Surrogate-model predictions

{"formula": "HfO2", "sg": "Pca21", "case": "In on Hf's site next to Y on Hf's site", "xc": "ML-estimated HSE06", "pairing energy (positive if bound) for (In_Hf–Y_Hf)′′ from In_Hf′ + Y_Hf′ [eV]": -0.14}